Mo2C(101) contact on LiNbO2(0001) / ML-r2SCAN+rVV10 with HSE06 band edges (remark: this method failed a lab check) / electron injection barrier 1.61 eV
ZrB12(110) contact on MgO(100) / ML-r2SCAN+rVV10 with HSE06 band edges (remark: this method failed a lab check) / electron injection barrier 2.72 eV